Approximate values from a learned model for real and hypothetical materials (not first-principles results)

ML-r2SCAN+rVV10 run on Br2 Cl1 Cr1 [C2/m] finished: magnetisation = 0.360 T
ML-r2SCAN+rVV10 shifted to the HSE06 gap run on Ca3 Se8 Sr3 Ti1 [R-3m] finished: efficiency of an ideal solar cell 0.5 μm thick by direct absorption = 20.5 %